Estimated by a model fitted to DFT

Calculations on palladium ditelluride (0001) on strontium fluoride (111) with ML-estimated r2SCAN+rVV10 (remark: this method failed a lab check: work of separation) yield a W$_{sep}$ of 0.3 J/m².
Calculations on Pd$_{2}$Ge (10-10) on titanium diantimonide (101) with ML-estimated r2SCAN+rVV10 yield a W$_{sep}$ of 2.2 J/m².